{"compound": "gold(I) phosphide", "space_group": "Pnma", "system": "neutral vacancy on the P sublattice (V_P), phosphorus-rich environment", "method": "ML-r²SCAN", "E_f [eV]": 0.90}
{"compound": "Pd(111)/Bi2Te3 monolayer", "method": "ML-r2SCAN+rVV10", "ideal work of separation (unrelaxed) [J/m2]": 1.86}